Estimates from a network trained on simulations for materials that may not exist (not first-principles results).

NaCl (110) (Fm-3m) contacted by Al (111) (Fm-3m) | ML-r2SCAN+rVV10 with HSE06 band edges (remark: this method failed a lab check) | electron injection barrier: 2.36 eV
Ra4GeSiSe8 [Pmc21], K on Ra's site | an ML model of the study of a defect (r2SCAN+rVV10, against HSE06's band edges, with one trapped carrier's self-interaction removed) (remark: further charges may be stable) | formation energy of the defect with the Fermi level at mid-gap, under growth conditions that favour it: -0.23 eV
Zn3MoN4 [No. 149], (0001)-oriented surface | ML-r2SCAN | valence band maximum below the vacuum level: 5.45 eV
Fm-3m Cu(111) on Fm-3m SrF2(111) | ML-r2SCAN+rVV10 with HSE06 band edges (remark: this method failed a lab check) | electron injection barrier: 3.47 eV
amorphous SiO2/HfO2 with a mixed-oxide dipole layer (75% Tc, 25% Zr) | ML-r2SCAN (remark: a learned potential made the glass; this method failed a lab check; the HfO2 is largely crystalline) | shift in threshold voltage: -0.179 V
Ti3Sn7O20 [No. 65], Cr-for-Sn substitution | ML-HSE06 (remark: further charges may be stable) | charge-state transition level (0/−) referenced to the VBM: 1.30 eV
NaSrBr3 [R-3] | ML-r2SCAN+rVV10 | average electron effective mass: 0.36 m_0
GaP/In0.4375Al0.3125Ga0.25P heterojunction (substrate: GaP(110)) | ML-HSE06 + SOC (remark: this method failed a lab check) | conduction band offset (second layer relative to the first layer): -0.46 eV
Ge2Ni2As3 [C2/m], (10-1) surface | ML-RPBE | N adsorption energy (RPBE): 1.34 eV
Ag5Nb8O24 [No. 16] | ML-r2SCAN | predicted VBM–CBM gap: 0.00 eV
rhombohedral trifluoride-structured AlF3 (01−12)–Sn (100) interface | ML-r2SCAN+rVV10 with HSE06 band edges | electron injection barrier: 1.61 eV
scheelite-structured SrMoO4 (001)–CuZn (110) interface | ML-r2SCAN+rVV10 (remark: this method failed a lab check) | W_sep: 0.50 J/m²
Na2UMoO6 [No. 14] | ML-HSE06, on the structure from r2SCANh | optical dielectric constant ε∞ calculated with HSE06: 6.00
PFeSeO6 [No. 149], (10-10)-oriented surface | ML-r2SCAN+rVV10 | valence band maximum below the vacuum level: 7.61 eV
C8H17NO2 [No. 4] | ML-r2SCAN+rVV10 | ΔHf: -0.29 eV/atom
wurtzite-structured ZnO (10−10)–Sn (100) interface | ML-r2SCAN+rVV10 (remark: this method failed a lab check) | W_sep: 0.94 J/m²